Machine-learning estimates, not calculations

compound & functional & remark & interface separation energy [J/m2] \\
\hline
Sc(0001) on B-ended ReB2(0001) (rhenium diboride structure) & surrogate r2SCAN+rVV10 & this method has passed no lab check, and failed one on pairs that react & 5.13 \\